Rough figures, taken from calculations and perturbed at random.

The approximate HSE06 segregation energy (from the interior of GaN) for Sc substituting for Al or Ga at the AlN/GaN(0001) interface (2.85·10¹⁴ at./cm²) is -0.04 eV.
For a complex of hafnium incorporated on the zirconium sublattice and nitrogen incorporated on the oxygen sublattice in m-O2Zr, the approximate HSE06 transition level below conduction band (+2/-1) is 2.92 eV.
With approximate HSE06, the binding energy (positive if they attract) (Fermi level at the conduction band's bottom) for a complex of gallium incorporated on the germanium sublattice and antimony incorporated on the germanium sublattice in rutile GeO2 (P42/mnm, No. 136) is 0.57 eV.
What does approximate r2SCAN+rVV10 with HSE06 band edges give for the valence offset (film less substrate) of orthorhombic BaTiO3 (010) with a cubic CdS (110) overlayer? 1.8 eV.
